Crystal & Space group & Functional & Formation energy [eV per atom] \\
\hline
trigonal IrTlTi$_{2}$Th$_{2}$S$_{6}$O$_{24}$ & P312 & ML-DFT-r2SCAN & -2.06 \\